Rough figures, taken from calculations and perturbed at random.

Note that the approximate r2SCAN with HSE06 band edges Schottky barrier to the valence band for the interface between PtSi and Si (110), with segregated Te (remark: this method failed its lab check) is about 0.96 eV.
Evaluating the valence-edge offset (barrier for holes) for the a-Si0.9Al0.1O1.95–GaSb interface (remark: a learned potential made the glass; this method failed its lab check) with approximate r2SCAN with hybrid band edges gives 4.65 eV.
For the a-Hf0.9P0.1O2.05–3C-SiC interface (remark: a learned potential made the glass; this method failed its lab check), the valence-edge offset (barrier for holes) expected from approximate r2SCAN with hybrid band edges is about 1.6 eV.
[approximate r2SCAN+rVV10 with HSE06 band edges] The Schottky barrier to the valence band for AgIn5Se8 (001) covered by YPt3 (100) (remark: this method failed a lab check: a barrier's change between two metals on one substrate) is about 0.2 eV.
If approximate r2SCAN with HSE06 band edges is used for the interface between La5Si3 and CdSe (000-1) (remark: this method failed its lab check), the resulting Schottky barrier to the valence band is 2.12 eV.
The approximate r2SCAN with HSE06 band edges value of the Schottky barrier to the valence band for the interface between MgIr2 and Si (100) (remark: this method failed its lab check) is 0.24 eV.
Based on approximate r2SCAN+rVV10 with HSE06 band edges, the Schottky barrier to the valence band for the NiTe2/arsenene monolayer contact (remark: this method failed a lab check: a barrier's change between two contacts, against spectra) is estimated at about 1.24 eV.
The approximate r2SCAN with hybrid band edges prediction for the valence-edge offset (barrier for holes) of amorphous AlSmO3 on GaN (remark: a learned potential made the glass; 4f levels left out) is about 1.25 eV.
Method: approximate r2SCAN+rVV10 with HSE06 band edges; property: Schottky barrier to the valence band; structure: La2Hf2O7 (110) covered by Zr2Se (100) (remark: this method failed a lab check: a barrier's change between two metals on one substrate); value: about 4.5 eV.
Approximate r2SCAN with HSE06 band edges predicts the Schottky barrier to the valence band for YSb on 3C-SiC(001) (remark: this method failed its lab check) to be about 1.49 eV.
The Schottky barrier to the valence band obtained with approximate r2SCAN with HSE06 band edges for the interface between Ni2Si and Si (111), with segregated B (remark: this method failed its lab check) is 0.71 eV.
In this work, the Schottky barrier to the valence band for SrTiO3 (110) covered by ScNi2 (110) (remark: this method failed a lab check: a barrier's change between two metals on one substrate) at the approximate r2SCAN+rVV10 with HSE06 band edges level is 3.54 eV.
Note that the approximate r2SCAN with HSE06 band edges Schottky barrier to the valence band for the interface between HfGa2 and BeTe (110) (remark: this method failed its lab check) is about 0.2 eV.
With exchange and correlation described by approximate r2SCAN with HSE06 band edges, the Schottky barrier to the valence band for the interface between Pd5In3 and diamond (111) (remark: this method failed its lab check) is 1.45 eV.
The approximate r2SCAN+rVV10 with HSE06 band edges data give the Schottky barrier to the valence band for ScBO3 (10-14) covered by Ti (10-10) (remark: this method failed a lab check: a barrier's change between two metals on one substrate) as about 4.70 eV.
With exchange and correlation described by approximate r2SCAN+rVV10 with HSE06 band edges, the Schottky barrier to the valence band for PbS (100) covered by WN (10-10) (remark: this method failed a lab check: a barrier's change between two metals on one substrate) is 0.30 eV.
For the valence-edge offset (barrier for holes) of amorphous AlLuO3 on SiGe (remark: a learned potential made the glass; this method failed its lab check), approximate r2SCAN with hybrid band edges yields about 3.04 eV.
